Rough figures, taken from calculations and perturbed at random

[approximate r2SCAN] Al2O3 in C2/m, vacancy-mediated In diffusion, θ-phase, on Al's site, paired with a vacancy of Al, charge -3: activation energy for migration (along [0 1 0]) = 2.88 eV
[approximate HSE06] o-HfO2 in Pca21, interstitial H atom next to Y occupying one Hf site: pair binding energy for a Fermi level at mid-gap = 0.38 eV